## TlMnO(PO4) [P-1], (1-10)-oriented surface
ML-r2SCAN+U results
surface energy: 0.55 J/m^2